Crystal	Symmetry	Theory	Phonon-limited resistivity at 300 K [μΩ cm]
FeGa$_2$Ge	Cmcm	ML-DFT-PBEsol	67
Y$_3$Ag$_2$Sn$_2$Ge$_2$	I4/mmm	ML-DFT-r2SCAN	33